Neural-network predictions (not first-principles results)

Calculations on Mn in dilute solid solution in A15 molybdenum with ML-DFT (r2SCAN) yield a heat of solution from its element of 0.25 eV.
Calculations on triclinic IrV₂O₆ (P1) with ML-HSE06, on the structure from r²SCAN+U yield an electronic permittivity of 8.3.
Calculations on a (100)-oriented surface of orthorhombic Ba₃TlP₃ (Pnma) (from the bulk band edges) with ML-r²SCAN+rVV10 yield an ionization energy of 2.79 eV.
Calculations on hexagonal Ra₂InAlO₅ (P6₃/mmc) with ML-DFT (r2SCAN) yield a mean electron mass of 0.35 m_e.
With ML-HSE06 + spin-orbit coupling, we obtain for In0.125Al0.875N/In0.125Al0.375Ga0.5N on GaN(0001) (remark: this method failed a lab check) a hole barrier from the first layer into the second of -0.35 eV.
Calculations on the (2-1-11) surface of Zr6ScN2 (P-31m) with ML-DFT (r2SCAN) yield a work function of 3.70 eV.
With ML-DFT (r2SCAN), we obtain for orthorhombic TaAg₂ (Immm) a bulk modulus of 146 GPa.
With ML-r²SCAN+rVV10, we obtain for Se-Te-Ga-In glass (24 at.% Te, 13 at.% Ga and 10 at.% In, balance Se) (remark: a learned potential made the glass) a formation energy of -0.29 eV/atom.
Calculations on tetragonal Y₂Ru (I4̄2m) with ML-DFT (r2SCAN) yield a shear modulus of 23.4 GPa.
Calculations on the (010) surface of Cd4In5AgPoSe11 (Pmn21) with ML-r²SCAN+rVV10 yield an ionization energy of 5.53 eV.
Calculations on Pnma TiB(001) on top of P6̄m2 WC(112̄0), lattice match 3 with ML-r²SCAN+rVV10 (remark: this method failed a lab check) yield a work of separation of 5.37 J/m².
Calculations on a (100)-oriented surface of triclinic Ba₁₅Cr₁₄Ge₃N₈ (P1) with ML-DFT (r2SCAN) yield a work function of 2.32 eV.